Properties predicted by machine learning for possibly hypothetical materials (not calculations).

compound	space group	system	method	remark	result
gallium indium nitride GaIn2N3	P4/m	-	ML-DFT-r2SCAN	-	static ε_r 12
ScCuSrSeS2	Cmcm	-	ML-DFT-r2SCAN	-	conduction-band effective mass 0.9 m₀
Sc3Mg7Tl4	Immm	-	ML-DFT-r2SCAN	-	electron-phonon resistivity at 300 K 43 μΩ·cm
amorphous As11Se11Te78	-	-	an ML model of a learned potential	-	specific mass 5.6 g/cm3
barium manganese tungsten oxide Ba2MnWO6	R-3m	-	ML-DFT-HSE06	-	electronic part of the relative permittivity (ε_el) 4.4
amorphous 84TiO2-16PbO (mol%)	-	-	ML-r2SCAN+rVV10	a learned potential made the glass	gravimetric density 4.9 g/cm3
calcium mercury titanium oxide CaHgTi2O6	Ama2	(100)-oriented surface	ML-r2SCAN+rVV10	-	specific surface energy 1.2 J m-2
Ca4SSe3	R3m	temperature: 300	ML-DFT-r2SCAN	-	average LTC at room temperature excluding isotope scattering, from r2SCAN Boltzmann transport calculations 5 W/m·K
PtLa4GeC2	P-6m2	-	ML-DFT-r2SCAN	-	B_0 71 GPa
amorphous In10Ge5Te85	-	-	ML-r2SCAN+D3	a learned potential made the glass	estimated band gap (tail states excluded) 0.9 eV
amorphous Zr53P47 oxide	-	-	ML-DFT-r2SCAN	a learned potential made the glass	ε_s 11
Hg3Ag4ZnAl4Be4Te16	Cc	-	ML-DFT-HSE06	-	electronic part of the relative permittivity (ε_el) 8.0
Mg2Cu2TeO6	C2/m	temp. 300 K	ML-DFT-r2SCAN	-	κ_lat without phonon-isotope scattering 10 W/m·K
La3Rh intermetallic	Cmcm	-	ML-DFT-r2SCAN	-	plasma frequency ω_p 2.6 eV
amorphous 49.7ZnO-20.9In2O3-19.6SnO2-9.8Ga2O3 (mol%)	-	-	ML-r2SCAN+rVV10	a learned potential made the glass	formation energy -1.7 eV per atom
GdGaO3(001) [Pnma]/Rb2O(110) [Fm-3m] stack, coincidence cell 2	-	-	ML-r2SCAN+rVV10 with HSE06 band edges	4f levels left out	valence-band offset (GdGaO3 minus Rb2O) -1.8 eV